Estimates for ideal, clean interfaces

With ML-estimated r2SCAN+rVV10, we obtain for a TiO (001)/DyH2 (110) junction an interface separation energy of 2.28 J m⁻².

Calculations on an AlWO4 (20-1)/CuAlSe2 (101) junction with ML-estimated r2SCAN+rVV10 yield an interface separation energy of 1.13 J m⁻².

Calculations on a NdTe (100)/Cu2GeS3 (010) junction with ML-estimated r2SCAN+rVV10 (remark: this method failed a lab check: work of separation) yield an interface separation energy of 1.23 J m⁻².

Calculations on an YH2 (111)/ZrIr3 (111) junction with ML-estimated r2SCAN+rVV10 yield an interface separation energy of 2.79 J m⁻².